In2TeSe2(010) surface [No. 9]
functional: ML-r²SCAN+rVV10
ionisation energy: 5.59 eV